Predictions of a model fitted to DFT for real and hypothetical materials

We ran ML-r2SCAN meta-GGA on CFe3 [P-6m2] and found that its average linear thermal expansion coefficient at 300 K is 11.6 ×10⁻⁶ K⁻¹.
We ran ML-r2SCAN, quasi-harmonic to first order on SnGe7P16 [P2/m] and found that its direction-averaged linear expansion coefficient αL(300 K) computed with the r2SCAN functional is 9.1 ×10⁻⁶ K⁻¹.
When ZrTi7Sb8 [Fm-3m] is calculated with ML-r2SCAN meta-GGA, the average linear thermal expansion coefficient at 300 K is 10.8 ×10⁻⁶ K⁻¹.
When V14WCr [Cmmm] is calculated with ML-r2SCAN, quasi-harmonic to first order, the direction-averaged linear expansion coefficient αL(300 K) computed with the r2SCAN functional is 8.4 ×10⁻⁶ K⁻¹.
When La2CoGe3 [Fmmm] is calculated with ML-r2SCAN meta-GGA, the average linear thermal expansion coefficient at 300 K is 10.9 ×10⁻⁶ K⁻¹.
When BaRuPoO6 [P312] is calculated with ML-r2SCAN meta-GGA, the average linear thermal expansion coefficient at 300 K is 7.0 ×10⁻⁶ K⁻¹.
We ran ML-r2SCAN meta-GGA on NaSc7ZrSi9 [Cmcm] and found that its average linear thermal expansion coefficient at 300 K is 11.0 ×10⁻⁶ K⁻¹.
We ran ML-r2SCAN, quasi-harmonic to first order on Cs4Hf2Mo3W3O24 [C2] and found that its direction-averaged linear expansion coefficient αL(300 K) computed with the r2SCAN functional is 11.8 ×10⁻⁶ K⁻¹.
We ran ML-r2SCAN meta-GGA on Ba6Ca3Hf6In2N5 [R-3m] and found that its average linear thermal expansion coefficient at 300 K is 11.3 ×10⁻⁶ K⁻¹.
When PdIn2 [Fm-3m] is calculated with ML-r2SCAN meta-GGA, the average linear thermal expansion coefficient at 300 K is 14.5 ×10⁻⁶ K⁻¹.
We ran ML-r2SCAN+rVV10 on Ba7Fe16As4P28Rh [Cm] and found that its average linear thermal expansion coefficient at 300 K is 9.6 ×10⁻⁶ K⁻¹.
When NbZn7Ga3Cu9 [P-1] is calculated with ML-r2SCAN meta-GGA, the average linear thermal expansion coefficient at 300 K is 17.1 ×10⁻⁶ K⁻¹.
We ran ML-r2SCAN, quasi-harmonic to first order on Hf5Ag10Ge2Au4 [Immm] and found that its direction-averaged linear expansion coefficient αL(300 K) computed with the r2SCAN functional is 14.5 ×10⁻⁶ K⁻¹.
When Sc4PtAl3 [P4/mmm] is calculated with ML-r2SCAN meta-GGA, the average linear thermal expansion coefficient at 300 K is 11.8 ×10⁻⁶ K⁻¹.
We ran ML-r2SCAN, quasi-harmonic to first order on LaRh2As2 [P4/nmm] and found that its direction-averaged linear expansion coefficient αL(300 K) computed with the r2SCAN functional is 11.5 ×10⁻⁶ K⁻¹.
When Hg2SnSe4 [I-4] is calculated with ML-r2SCAN, quasi-harmonic to first order, the direction-averaged linear expansion coefficient αL(300 K) computed with the r2SCAN functional is 9.7 ×10⁻⁶ K⁻¹.